Br3Cd8O13 [P1]
functional: ML-r2SCAN+U
ρ0 × λ: 181 ×10⁻¹⁶ Ω m²

LuPd3B2 [R-3c]
functional: ML-r2SCAN
ρ0 × λ: 15.0 ×10⁻¹⁶ Ω m²

CaCdV3 [I-4m2]
functional: ML-r2SCAN
ρ0 × λ: 26.1 ×10⁻¹⁶ Ω m²

AlAu3Cd4Cu3Sr4 [R-3m]
functional: ML-r2SCAN
ρ0 × λ: 18.0 ×10⁻¹⁶ Ω m²

C3In4OTi8 [P-3m1]
functional: ML-r2SCAN
ρ0 × λ: 21.4 ×10⁻¹⁶ Ω m²

GaLaZn [Pnma]
functional: ML-r2SCAN
ρ0 × λ: 46.3 ×10⁻¹⁶ Ω m²

BaCoP2Pd [I-4m2]
functional: ML-r2SCAN
ρ0 × λ: 18.0 ×10⁻¹⁶ Ω m²

MnRhRu5Si2Zr5 [P4/mmm]
functional: ML-r2SCAN
ρ0 × λ: 26.9 ×10⁻¹⁶ Ω m²

GaGeMn2 [I-4m2]
functional: ML-r2SCAN
ρ0 × λ: 18.3 ×10⁻¹⁶ Ω m²

Pd2Sc3Si4 [C2/m]
functional: ML-r2SCAN
ρ0 × λ: 22.0 ×10⁻¹⁶ Ω m²

InNiSr [C2/m]
functional: ML-r2SCAN
ρ0 × λ: 19.8 ×10⁻¹⁶ Ω m²

AgCrZr2 [P4mm]
functional: ML-r2SCAN
ρ0 × λ: 18.3 ×10⁻¹⁶ Ω m²

Ba3Cu2Y3 [Cmcm]
functional: ML-r2SCAN
ρ0 × λ: 38.6 ×10⁻¹⁶ Ω m²

Mn2Rh5Sb6ZnZr [R3m]
functional: ML-r2SCAN
ρ0 × λ: 26.6 ×10⁻¹⁶ Ω m²

Sr3HfIr2O9 [P63/mmc]
functional: ML-r2SCAN
ρ0 × λ: 254 ×10⁻¹⁶ Ω m²

CuIn2Ni2 [P4/mbm]
functional: ML-r2SCAN
ρ0 × λ: 11.2 ×10⁻¹⁶ Ω m²